Crystal, Symmetry, System, Functional, Result
Sb4As3Te, "P6222, no. 180", -, ML-r²SCAN+rVV10, "ε″ (interband, 5 eV) 3.51"
iron cobalt copper fluoride FeCo3Cu2F16, "C2/m, no. 12", evaluated at temperature T = 300 K, ML-DFT (r2SCAN), 50% thermal conductivity accumulation frequency 63.8 cm^-1